Every entry in this file is a machine-learned estimate of what the listed functional would return, not a calculated or measured result. Some random noise has been added.

Question: For an extra W atom between lattice sites added to the PV complex in diamond-cubic germanium, what is the attachment energy (one extra neutral interstitial joining a neutral cluster, positive if bound) in surrogate HSE06 hybrid DFT? Answer: 3.5 eV.
We consider Zr on Si's site next to interstitial Pd in diamond cubic Si (Fd-3m), for which the surrogate HSE06 hybrid DFT E_bind (neutral defects, positive if bound) is 1.04 eV.
For a system consisting of a substitutional magnesium atom adjacent to boron in an interstitial position in diamond cubic elemental silicon (Fd-3m), the surrogate HSE06 hybrid DFT binding energy of the complex for neutral defects (positive if bound) is 4.1 eV.
Question: For interstitial Ag next to interstitial Cu in zinc-blende SiGe (F-43m, an ordered alloy), what is the binding energy for neutral pair from neutral constituents (positive if bound) in surrogate HSE06 hybrid DFT? Answer: 0.6 eV.
For reference, the surrogate HSE06 hybrid DFT incremental binding energy (separate cluster and interstitial minus the combined complex, all neutral) for an interstitial Cu atom bound to the Bi3V cluster in diamond-cubic Ge (Fd-3m) is 1.3 eV.
[surrogate HSE06 hybrid DFT] The interstitial trapping energy for interstitial Mn held at the vacancy-centred B2V cluster in diamond cubic Si (Fd-3m) (remark: all defects neutral) is 3.41 eV.
In the surrogate HSE06 hybrid DFT description of Na on Si's site next to interstitial B in diamond cubic Si (Fd-3m), the binding energy (positive if they attract) (between neutral defects) is 4.9 eV.
The short answer is that the surrogate HSE06 hybrid DFT E$_b$ (neutral pair from neutral constituents, energy cost of separating the pair) for the W-F pair ($\mathrm{W_{i}}$–$\mathrm{F_{i}}$) in α-Ge is 0.5 eV.
Using surrogate HSE06 hybrid DFT, we find that the trapping energy (energy released when the neutral cluster binds one more neutral interstitial) for the dopant-decorated vacancy B4V in diamond-cubic Ge (Fd3̄m, cubic) with one Co atom in an interstitial position attached is about 2.4 eV.
The table lists the surrogate HSE06 hybrid DFT binding energy (positive if they attract) (between neutral defects) for the Mn-C pair (Mn(i)–C(Si)) in zinc-blende Si0.5Ge0.5 (long-range-ordered alloy) as 0.8 eV.
For the E_b (isolated defects minus complex) for neutral pair from neutral constituents for the Sn–Fe complex (Sn_Ge–Fe_Si) in zincblende Si0.5Ge0.5 (ordered alloy), the surrogate HSE06 hybrid DFT value is 0.10 eV.
Our surrogate HSE06 hybrid DFT estimate of the overall binding energy for the vacancy-dopant cluster MgGe3V in diamond cubic Si (Fd-3m) (remark: all defects neutral) is about 3.89 eV.
Result for the Zn_i–Ru_Si pair in diamond cubic silicon (Fd-3m, cubic), surrogate HSE06 hybrid DFT level, binding energy of the complex (positive if bound) for neutral pair from neutral constituents: 2.06 eV.
With surrogate HSE06 hybrid DFT, the interstitial trapping energy for elemental silicon containing one N atom in an interstitial position attached to a vacancy decorated with two In on adjacent substitutional sites (remark: all defects neutral) is about 3.96 eV.
The surrogate HSE06 hybrid DFT number for the binding energy (positive if they attract) (between neutral defects) of a defect pair of substitutional vanadium and substitutional yttrium in Ge is about 2.2 eV.
Evaluating the binding energy E_b (neutral defects, positive if bound) for a nearest-neighbor Li_{i}–C_{i} pair in zinc-blende Si0.5Ge0.5 (an ordered alloy) with surrogate HSE06 hybrid DFT gives about 1.4 eV.
